# A fitted model's guesses for real and hypothetical materials (not first-principles results)

| formula | symmetry | case | functional | remark | result |
|---|---|---|---|---|---|
| Bi2Si2O7 | P1 | - | ML-r2SCAN and HSE06 | - | optical dielectric constant 3.71 |
| monoclinic Se₈O₁₅ | C2, monoclinic | substitutional Er on the Se site | ML-r2SCAN with HSE06 band edges | further charges may be stable; 4f levels left out | (+/0) thermodynamic transition level above the valence band edge 1.04 eV |